diamond(001)–Ni₂Ge interface / ML-r2SCAN meta-GGA / interface energy: 3.9 J/m²
BaGe₇P₁₀ (space group P1), germanium self-interstitial / ML-DD-RSH-CAM (remark: further charges may be stable) / transition level above valence band (+1/0): 1.1 eV
MnRhY (space group Cmcm), interstitial rhodium diffusion, path: the easiest / ML-r2SCAN on a learned potential's paths / migration barrier: 0.7 eV
Al₃Sc(111)/PdCoO₂(01−12) (delafossite type) / ML-r2SCAN+rVV10 (remark: this method failed a lab check) / work of separation: 3.0 J/m²
amorphous Ga₂₄S₃Se₃₀Te₄₃ / ML-r2SCAN meta-GGA (remark: a learned potential made the glass) / static dielectric constant: 21
MoTe₂(0001) (P6₃/mmc)/GdTaO₄(001) (P2/c) / ML-r2SCAN+rVV10 with HSE06 band edges (remark: 4f levels left out) / valence offset (film less substrate): 3.2 eV
Ag₃Bi₂CuS₄Se₄Y₂ (space group Cm) / ML-r2SCAN+rVV10 (remark: without LO-TO splitting) / top optical phonon: 287 cm⁻¹
amorphous SiTaOxNy (Si:Ta = 59:41, O:N = 68:32) / ML-r2SCAN meta-GGA (remark: a learned potential made the glass) / estimated gap with tail states: 2.4 eV